ML-DFT-r2SCAN predicts that YBi7In8O24 (P1) has a hole effective mass mh* of 4.8 m_e. ML-r2SCAN+U predicts that Cs4Mn6CuCl18 (P1) has a hole effective mass mh* of 8.3 m_e. ML-r2SCAN+U gives FrBa2Ni2F9 (R3m) a hole effective mass mh* of 14.2 m_e. ML-DFT-r2SCAN gives KTl2In3F12 (R-3m) a hole effective mass mh* of 12.9 m_e. ML-r2SCAN+rVV10 predicts that RbCaTaNb2O12 (C2/c) has a hole effective mass mh* of 7.1 m_e. ML-r2SCAN+rVV10 predicts that Ba4Sr2Mn3B6O18 (C2/m) has a hole effective mass mh* of 15.6 m_e. ML-r2SCAN+rVV10 gives W3TeS5 (Cmc21) a hole effective mass mh* of 0.78 m_e. ML-r2SCAN+U predicts that Zn2CrTaO6 (R3) has a hole effective mass mh* of 4.3 m_e. ML-r2SCAN+rVV10 predicts that BaCdTe2 (Pnma) has a hole effective mass mh* of 0.67 m_e. ML-DFT-r2SCAN gives Ag4TiSe4 (I-42m) a hole effective mass mh* of 1.26 m_e. ML-r2SCAN+rVV10 gives K2TeCl4 (I4/mmm) a hole effective mass mh* of 7.7 m_e. ML-DFT-r2SCAN predicts that NaLu2CuS4 (Cmcm) has a hole effective mass mh* of 0.92 m_e. ML-r2SCAN+rVV10 gives C10H12O14Y2 (P-1) a hole effective mass mh* of 8.3 m_e. ML-r2SCAN+rVV10 gives C22H16Br2O8 (P-1) a hole effective mass mh* of 6.6 m_e. ML-r2SCAN+rVV10 predicts that AgInIBr3 (P1) has a hole effective mass mh* of 1.92 m_e. ML-DFT-r2SCAN gives CaBi2F8 (C2/m) a hole effective mass mh* of 2.04 m_e. ML-DFT-r2SCAN gives niobium(V) oxide (C2221) a hole effective mass mh* of 3.4 m_e. ML-r2SCAN+U gives RhInO3 (Pna21) a hole effective mass mh* of 3.7 m_e. ML-r2SCAN+rVV10 predicts that CsHo3Te5 (Pnma) has a hole effective mass mh* of 0.56 m_e. ML-DFT-r2SCAN predicts that LaBiO2Se (Amm2) has a hole effective mass mh* of 1.01 m_e. ML-DFT-r2SCAN gives K2SrZn2O4 (C2/m) a hole effective mass mh* of 3.4 m_e. ML-DFT-r2SCAN predicts that LiAlMo2N4 (Pnnm) has a hole effective mass mh* of 0.53 m_e. ML-r2SCAN+rVV10 predicts that C6H7B2NaO6 (P-1) has a hole effective mass mh* of 9.4 m_e. ML-r2SCAN+U predicts that BiFeTeO6 (Cmmm) has a hole effective mass mh* of 1.21 m_e. ML-r2SCAN+rVV10 predicts that Cs2Rb3Ca5Ag5Cl20 (Pca21) has a hole effective mass mh* of 3.16 m_e. ML-r2SCAN+U gives Fe3H2F4 (C2/m) a hole effective mass mh* of 18.3 m_e. an ML model of a calculation of effective masses (r2SCAN on HSE06's structure, without spin-orbit coupling) predicts that NaTb4Mg2O4F9 (Cc) has a mean hole effective mass mh* of 5.8 m_e. ML-r2SCAN+rVV10 predicts that Ba2BSe6 (P21/c) has a hole effective mass mh* of 2.90 m_e. ML-DFT-r2SCAN predicts that Ca8PdC2O14 (P1) has a hole effective mass mh* of 11.3 m_e. ML-r2SCAN+rVV10 predicts that CrC7O5NHF2 (P-1) has a hole effective mass mh* of 26.6 m_e. ML-r2SCAN+U gives In2TiF6 (C2/m) a hole effective mass mh* of 0.80 m_e. ML-r2SCAN+U gives Zr4O11 (Pc) a hole effective mass mh* of 5.3 m_e.